Calculated results with some random noise added

{"formula": "wurtzite AlN", "case": "single H interstitial immediately neighbouring O occupying one N site", "xc": "approximate HSE06", "remark": "at or just beyond a band edge in HSE06", "E(0/-2) − E_VBM [eV]": 5.53}